Estimates from a network trained on simulations for real and hypothetical materials (not first-principles results)

ML-r2SCAN meta-GGA predicts that orthorhombic Rh₆Zn₅Si (No. 65) has a plasma frequency of 5.81 eV.
ML-r2SCAN meta-GGA gives trigonal GaMgB (No. 164) a plasma frequency of 6.34 eV.
ML-r2SCAN meta-GGA predicts that monoclinic Zn₂V₂₁La₃Si₂Ge₁₂ (No. 8) has a plasma frequency of 1.43 eV.
ML-r2SCAN meta-GGA gives cubic Fe₂₀Si₃B₆ (No. 225) a plasma frequency of 2.74 eV.
ML-r2SCAN meta-GGA gives hexagonal Zn₄Cr₃P₂ (No. 189) a plasma frequency of 2.19 eV.
ML-r2SCAN meta-GGA predicts that tetragonal Mg₅LaCa₂ (No. 139) has a plasma frequency of 3.34 eV.
ML-r2SCAN meta-GGA predicts that tetragonal InAu₄Mg₅ (No. 123) has a plasma frequency of 7.98 eV.
ML-r2SCAN+rVV10 gives monoclinic Ti₂SeS₃ (No. 12) a plasma frequency of 0.83 eV.
ML-r2SCAN meta-GGA gives tetragonal Cu₂Pd₉Sc (No. 123) a plasma frequency of 4.40 eV.
ML-r2SCAN+rVV10 predicts that orthorhombic CdLa₂Sb (No. 38) has a plasma frequency of 2.28 eV.
ML-r2SCAN+rVV10 gives HfZrNbBi3 (P4mm) a plasma frequency of 3.88 eV.
ML-r2SCAN meta-GGA predicts that monoclinic In₂NiBa₆ (No. 14) has a plasma frequency of 1.26 eV.
ML-r2SCAN meta-GGA gives monoclinic HfCr₂S₄ (No. 12) a plasma frequency of 2.29 eV.
ML-r2SCAN meta-GGA predicts that tetragonal Li₃Si₁₀Te₂Ir₉Pd (No. 119) has a plasma frequency of 2.96 eV.
ML-r2SCAN meta-GGA predicts that orthorhombic Zn₅PtY₂ (No. 63) has a plasma frequency of 3.72 eV.
ML-r2SCAN meta-GGA predicts that monoclinic Sc₄YBaTe₈ (No. 10) has a plasma frequency of 1.96 eV.